According to ML-r²SCAN+rVV10, Pt2In3 (space group P-3m1) has a formation enthalpy of -0.58 eV atom⁻¹.
According to ML-DFT (r2SCAN), Ni3Hf3Pt2 (space group Immm) has a formation enthalpy of -0.72 eV atom⁻¹.